# Approximate values from a learned model (not calculations)

Q: What does ML-r²SCAN give for orthorhombic La7MgAlCo2Ni10 (No. 24)?
A: The Debye characteristic temperature is 219 K.

Task: estimate the ML-r²SCAN result for orthorhombic Y3Ni3Zn (No. 63).
Answer: Debye characteristic temperature 256 K

Task: estimate the ML-r²SCAN result for rhombohedral Be2Co3S (No. 166).
Answer: Debye characteristic temperature 543 K

Q: What does ML-r2SCAN+rVV10 give for trigonal Ba3LaInS6 (No. 156)?
A: The Debye characteristic temperature is 248 K.

Task: estimate the ML-r²SCAN result for HoMnIn5 (P4/mmm).
Answer: Debye characteristic temperature 220 K

Q: What does ML-r²SCAN give for monoclinic BaPt2As2 (No. 12)?
A: The Debye characteristic temperature is 200 K.

Task: estimate the ML-r²SCAN result for trigonal Sr3PdSi2O9 (No. 164).
Answer: Debye characteristic temperature 675 K

Q: What does ML-r²SCAN give for hexagonal Nd5Sn3Te (No. 193)?
A: The Debye characteristic temperature is 241 K.

Task: estimate the ML-r²SCAN result for orthorhombic TbCoZn3 (No. 62).
Answer: Debye characteristic temperature 274 K

Task: estimate the ML-r²SCAN result for trigonal Pb3Ca3Ta2TeO14 (No. 150).
Answer: Debye characteristic temperature 291 K

Task: estimate the ML-r2SCAN+U result for tetragonal Ta2WO6 (No. 136).
Answer: Debye characteristic temperature 453 K

Task: estimate the ML-r²SCAN result for monoclinic ThHf2SiO8 (No. 3).
Answer: Debye characteristic temperature 399 K

Q: What does ML-r²SCAN give for monoclinic HfMg3CuF12 (No. 9)?
A: The Debye characteristic temperature is 411 K.

Task: estimate the ML-r²SCAN result for monoclinic Bi2O2(O2) (No. 4).
Answer: Debye characteristic temperature 290 K

Task: estimate the ML-r2SCAN+rVV10 result for triclinic BaLi2Te2S6 (No. 2).
Answer: Debye characteristic temperature 208 K

Task: estimate the ML-r²SCAN result for monoclinic Y4RhAu (No. 15).
Answer: Debye characteristic temperature 191 K